Estimates for ideal, clean interfaces

| formula | theory | remark | separation work [J m⁻²] |
|---|---|---|---|
| orthorhombic Pd3Te2(010)/t-ZrO2(100) stack | ML-predicted r²SCAN+rVV10 | this method failed a lab check: work of separation | 0.85 |